Learned estimates of DFT results for known or invented materials (not simulated directly)

| Crystal | Space group | Functional | Remark | d ln μ/d ln V of the magnetic moment μ |
|---|---|---|---|---|
| Ba6Mn5O15 | P1 | ML-r2SCAN+U | - | 0.26 |
| rhombohedral TaCr3Na2S8 | R-3m | ML-r²SCAN | - | 0.31 |
| HfRh2Ni | P63/mmc | ML-r²SCAN | - | 4.95 |
| orthorhombic AlGa5V6 | Immm | ML-r²SCAN | - | 2.20 |
| Sr6LiFeO | Pmm2 | ML-r²SCAN | - | 0.17 |
| monoclinic Fe2Dy3Ge4 | C2/m | ML-r²SCAN | 4f moments left out | 0.88 |
| Sc2CoPd | Fm-3m | ML-r²SCAN | - | 1.19 |
| tetragonal HfNiZnO4 | P4/mmm | ML-r2SCAN+U | - | 0.05 |
| Tl2MoF6 | I4/mmm | ML-r2SCAN+U+rVV10 | - | 0.01 |
| CoGaV3Te8 | R3m | ML-r²SCAN | - | 0.77 |
| monoclinic CrV4Nb5Ti2O16 | C2/m | ML-r2SCAN+U | - | 0.61 |
| tetragonal ZnIrTi2 | P4/mmm | ML-r²SCAN | - | 2.26 |
| monoclinic CuLiF3 | P21/c | ML-r²SCAN | - | 0.04 |
| cubic VNaCs2Br6 | Fm-3m | ML-r2SCAN+U+rVV10 | - | 0.09 |
| trigonal NiMn2Sb6 | P-31m | ML-r²SCAN | - | 1.08 |
| monoclinic C10H18MnN4O10 | C2/m | ML-r2SCAN+U+rVV10 | - | -0.01 |
| cubic AlV6As | Pm-3 | ML-r²SCAN | - | 4.33 |
| Nb4CrC4 | I4/m | ML-r²SCAN | - | 2.10 |
| tetragonal Sc2NiO4 | P4122 | ML-r2SCAN+U | - | 0.00 |
| Ce2Ru7C3 | P6/mmm | ML-r²SCAN | - | 7.35 |
| Y4CuNiGe4 | P4/mnc | ML-r²SCAN | - | 0.62 |
| tetragonal AuNi6Fe | P4/mmm | ML-r²SCAN | - | 0.59 |
| V10Mn | C2/m | ML-r²SCAN | - | 10.42 |
| triclinic MnNbH16C10O11 | P-1 | ML-r2SCAN+U+rVV10 | - | -0.03 |
| La4Ni2GaAl | R-3m | ML-r²SCAN | - | 3.55 |
| Sc2Co7Sb3 | P6/mmm | ML-r²SCAN | - | 1.06 |
| tetragonal Ru2NiCoC | P4/mmm | ML-r²SCAN | - | 1.34 |
| tetragonal cerous phosphate | I41/amd | ML-r2SCAN+U | - | 0.06 |
| orthorhombic AlCuTlF6 | Pnma | ML-r²SCAN | - | -0.01 |
| CrTe3Se6 | Pmc21 | ML-r²SCAN | - | 0.25 |
| tetragonal Al2Au9Cr | P4/mmm | ML-r²SCAN | - | 0.27 |